Machine-learning estimates, not calculations

At the ML-predicted r²SCAN+rVV10 level, Ca(111) on NaCl(110) (rock salt structure) (remark: this method failed a lab check: a work of adhesion's change between two substrates) shows a work of separation of 0.5 J/m².
According to ML-predicted r²SCAN+rVV10, cubic Na (111) with a hexagonal AlB2 (10-11) overlayer has a work of separation of 1.2 J/m².
At the ML-predicted r²SCAN+rVV10 level, rhombohedral NaLuS2 (0001) with a cubic ZrN (100) overlayer (remark: this method failed a lab check: work of separation) shows a work of separation of 0.6 J/m².
According to ML-predicted r²SCAN+rVV10, hexagonal AlTi4N3 (0001) with a cubic Ca (100) overlayer has a work of separation of 2.1 J/m².